Estimated by a model fitted to DFT

Q: What does estimated HSE06 give for a F_O substitution next to substitutional selenium on the oxygen sublattice in c-In2O3 (remark: shallow levels aren't counted)?
A: The transition level above valence band (+5/+3) is 0.41 eV.